Au2 S1 Se1 (Cm) was studied in ML-r²SCAN+rVV10, where its vibrational free energy (50 K) equals 28 meV/atom.

B1 Ga1 Na6 P4 (C2) was studied in ML-r2SCAN meta-GGA, where its vibrational free energy (50 K) equals 39 meV/atom.

Within ML-r²SCAN+rVV10, Ca1 Cd2 Li3 Se9 Y3 (C2) is found to have a vibrational free energy (50 K) of 26 meV/atom.

Cs1 F3 Mn1 (R-3m) was studied in ML-r²SCAN+U+rVV10, where its vibrational free energy (50 K) equals 36 meV/atom.

Within ML-r2SCAN meta-GGA, Ba1 Bi2 Ca1 Nb3 Te9 (P-1) is found to have a vibrational free energy (50 K) of 19 meV/atom.

Within ML-r²SCAN+rVV10, Fe1 Ga2 Se4 (I-4) is found to have a vibrational free energy (50 K) of 29 meV/atom.

Within ML-r2SCAN meta-GGA, Ho1 Pt5 Sc1 Zn4 (C222_1) is found to have a vibrational free energy (50 K) of 24 meV/atom.

Within ML-r2SCAN meta-GGA, Cr1 Mn3 V2 (Cmmm) is found to have a vibrational free energy (50 K) of 38 meV/atom.

Within ML-r²SCAN+rVV10, As4 Ba2 In2 Sr1 (C2/m) is found to have a vibrational free energy (50 K) of 20 meV/atom.

S2 Se1 Zn3 (I-4m2) was studied in ML-r2SCAN meta-GGA, where its vibrational free energy (50 K) equals 35 meV/atom.

In1 O6 Rh1 Sr2 (P2_1/c) was studied in ML-r2SCAN meta-GGA, where its vibrational free energy (50 K) equals 55 meV/atom.

Within ML-r2SCAN meta-GGA, Co2NiS4 (Fd-3m) is found to have a vibrational free energy (50 K) of 50 meV/atom.

Mg4PtP (P4/mcc) was studied in ML-r2SCAN meta-GGA, where its vibrational free energy (50 K) equals 36 meV/atom.

Ca2Co2Te3O3 (P-1) was studied in ML-r²SCAN+U, where its vibrational free energy (50 K) equals 39 meV/atom.

Be3 Ge5 O14 Zn1 (P321) was studied in ML-r2SCAN meta-GGA, where its vibrational free energy (50 K) equals 87 meV/atom.

Within ML-r2SCAN meta-GGA, La2 Li1 S6 Sb1 (P2_1/c) is found to have a vibrational free energy (50 K) of 35 meV/atom.

Cu2 Os4 Ti1 (I-42m) was studied in ML-r²SCAN+rVV10, where its vibrational free energy (50 K) equals 31 meV/atom.

Within ML-r²SCAN+rVV10, Li2BeGeTe4 (I-4) is found to have a vibrational free energy (50 K) of 36 meV/atom.

Within ML-r²SCAN+rVV10, C6H12N6O10Mg (P-1) is found to have a vibrational free energy (50 K) of 187 meV/atom.

Within ML-r2SCAN meta-GGA, Co4 Nb1 Ni1 S8 (R3m) is found to have a vibrational free energy (50 K) of 49 meV/atom.

Within ML-r2SCAN meta-GGA, Au1 Hf1 Na1 O3 (Imma) is found to have a vibrational free energy (50 K) of 54 meV/atom.

Within ML-r2SCAN meta-GGA, Li6 O6 W1 (Ccc2) is found to have a vibrational free energy (50 K) of 78 meV/atom.

As2 Cs2 S6 Zr1 (P-3) was studied in ML-r²SCAN+rVV10, where its vibrational free energy (50 K) equals 31 meV/atom.

CuFe2S3 (Pnma) was studied in ML-r2SCAN meta-GGA, where its vibrational free energy (50 K) equals 40 meV/atom.

Within ML-r2SCAN meta-GGA, Ba1 Co2 Sn1 (P6_3/mmc) is found to have a vibrational free energy (50 K) of 23 meV/atom.

In1 Te2 Tl1 (I4/mcm) was studied in ML-r²SCAN+rVV10, where its vibrational free energy (50 K) equals 12 meV/atom.

Co2IrS4 (Fd-3m) was studied in ML-r2SCAN meta-GGA, where its vibrational free energy (50 K) equals 49 meV/atom.

Cd1 Cr4 S8 Sn1 (F-43m) was studied in ML-r2SCAN meta-GGA, where its vibrational free energy (50 K) equals 41 meV/atom.

Within ML-r²SCAN+rVV10, In2 S1 Te2 (C2/m) is found to have a vibrational free energy (50 K) of 22 meV/atom.

Within ML-r²SCAN+rVV10, Be7 Hg1 Te8 (P1) is found to have a vibrational free energy (50 K) of 46 meV/atom.

Ba2 F6 Pd1 (Cmce) was studied in ML-r²SCAN+U, where its vibrational free energy (50 K) equals 39 meV/atom.

Within ML-r2SCAN meta-GGA, Pd1 Rh2 S4 (R3m) is found to have a vibrational free energy (50 K) of 43 meV/atom.